Output of a DFT surrogate for materials that may not exist (not first-principles results).

ML-HSE06 with spin–orbit coupling run on GaAs0.5625Sb0.4375/Al0.8125Ga0.1875P on GaAs(001) (remark: this method failed a lab check) finished: electron barrier from the first layer into the second = -0.40 eV
ML-r2SCAN+rVV10 with HSE06 band edges run on trigonal Mg3Sb2(0001) grown on kesterite-type Cu2ZnSnS4(100) finished: valence offset (film less substrate) = 0.89 eV
ML-r2SCAN+rVV10 run on YCuSe2 [P2/m] finished: electron effective mass = 0.48 electron masses
ML-r2SCAN+rVV10 run on C10O11Cl4AuN2 [Cmc21] finished: electron effective mass = 9.5 electron masses
ML-r2SCAN+rVV10 with HSE06 band edges run on NaCl-type KI(100) grown on tetragonal ZnSiAs2(110) finished: valence offset (film less substrate) = -1.41 eV
ML-DFT-r2SCAN run on Hf2ZrMg3 [P4/mmm] finished: plasma frequency = 3.12 eV
ML-RPBE run on HfTa63N64 [Fm-3m], (331) surface finished: adsorption energy of OH by RPBE = -1.42 eV
ML-r2SCAN+rVV10 with HSE06 band edges run on Sb(0001) in contact with MgTiO3(10−14) finished: electron barrier = 1.38 eV
ML-r2SCAN+rVV10 run on KCu4Mg3Bi3Te3 [P21/m], neutral vacant tellurium site (VTe), Te-rich growth conditions finished: formation energy = 3.10 eV
ML-r2SCAN+rVV10 run on Re(0001) in contact with Al-terminated Ti2AlN(0001) (remark: this method failed a lab check) finished: work of separation = 4.34 J/m²
ML-r2SCAN+rVV10 run on Ni2Zr3S6 [P31m], (10-11) surface plane finished: ionization energy = 4.91 eV
ML-r2SCAN+rVV10 run on La7As3O18 [P-1] finished: bulk modulus = 112 GPa
ML-r2SCAN+rVV10 run on amorphous zirconium titanium oxynitride (Zr0.88Ti0.12O1.021N0.653) (remark: a learned potential made the glass) finished: density = 5.45 g/cm³
ML-r2SCAN with HSE06 band edges run on calcium magnesium silicide (CaMgSi) [Pnma], iron-on-calcium substitution (FeCa), at the allowed chemical potentials that minimize its formation energy (remark: further charges may be stable) finished: formation energy with Fermi level in mid gap = 1.82 eV
ML-HSE06 with spin–orbit coupling run on junction between Cd0.8125Zn0.1875Se and GaSb0.75As0.25 on InP(110) (remark: this method failed a lab check) finished: hole barrier from the first layer into the second = -1.43 eV
ML-DFT-r2SCAN run on Na6NpS6 [R-3m], at T = 300 K finished: isotopically pure lattice thermal conductivity = 1.71 W/(m K)
ML-DFT-HSE06 run on Nb2GaTe7PdPt [P2/c] finished: predicted band gap = 0.00 eV
ML-DFT-r2SCAN run on Pt2Ge in contact with GaN(000-1) finished: interface energy = 1.06 J/m²
ML-DFT-r2SCAN run on VH2 on In2AsP(110) finished: interface energy = 1.14 J/m²
ML-r2SCAN+rVV10 run on C16H18N2Zn [R3] finished: hole mass = 7.7 m_e
ML-DFT-HSE06 run on SrTaVO6 [Pmc21] finished: predicted band gap = 3.56 eV
ML-r2SCAN+rVV10 run on Ba4YLuAg10Te6S6 [Pm] finished: mean linear thermal expansion at 300 K = 14.3 ppm/K
ML-DFT-HSE06 run on AgHf2(PO4)3 [R-3c], N on O's site (remark: further charges may be stable) finished: transition level above valence band (+1/0) = 0.89 eV
ML-r2SCAN with HSE06 band edges run on Li2PdO2 [Immm], hydrogen interstitial defect (H_{i}) (remark: further charges may be stable) finished: transition level above valence band (0/-1) = 2.51 eV